1. Cu3Au(111)/TiSi(210) (FeB type) stack: ML-r2SCAN+rVV10 (remark: this method failed a lab check) work of separation 2.78 J/m²